{"compound": "triclinic Al₂₇Zr₂₆TaN₅₄", "space_group": "P1̄, triclinic", "method": "ML-DFT-r2SCAN", "estimated E_gap [eV]": 0.0}
{"compound": "trigonal B₂ReBr₆", "space_group": "P3̄, trigonal", "method": "ML-r²SCAN+rVV10", "estimated E_gap [eV]": 1.7}
{"compound": "orthorhombic K₂Zn₆O₇", "space_group": "Pnnm, orthorhombic", "method": "ML-r²SCAN+rVV10", "estimated E_gap [eV]": 1.5}
{"compound": "orthorhombic Zr₅N₃", "space_group": "Pbca, orthorhombic", "method": "ML-DFT-r2SCAN", "estimated E_gap [eV]": 0.0}
{"compound": "Zn11SnW12O48", "space_group": "C2", "method": "ML-DFT-r2SCAN", "estimated E_gap [eV]": 1.6}
{"compound": "Hf3FeRh2", "space_group": "P4/mmm", "method": "ML-DFT-r2SCAN", "estimated E_gap [eV]": 0.0}
{"compound": "monoclinic Si₃InC₂Bi", "space_group": "P2/m, monoclinic", "method": "ML-DFT-r2SCAN", "estimated E_gap [eV]": 0.0}
{"compound": "tetragonal silver hexafluorotantalate", "space_group": "P4₂/mcm, tetragonal", "method": "ML-r²SCAN+rVV10", "estimated E_gap [eV]": 4.0}